| compound | theory | remark | Wad (capped at 2γ_metal) [J/m²] |
|---|---|---|---|
| Ag (111) bonded to Al-terminated Ta2AlC (0001) | ML-r²SCAN+rVV10 | this method failed a lab check | 2.5 |